Machine-learning estimates, not calculations

ordered Hf0.5Zr0.5O2 [Pc], Y_Hf-Sb_Zr pair, modeled as an ordered alloy | ML-estimated HSE06 (remark: shallow levels aren't counted) | charge-state transition level (+1/0) referenced to the VBM 0.47 eV
monoclinic HfO2 [P21/c], Sn on Hf's site next to interstitial N | ML-estimated HSE06 (remark: shallow levels aren't counted) | charge-state transition level (+2/+1) referenced to the VBM 2.04 eV
4H-silicon carbide [P6_3mc], In_C-In_C pair | ML-predicted HSE06 (remark: shallow levels aren't counted) | charge-state transition level (0/-1) referenced to the VBM 1.92 eV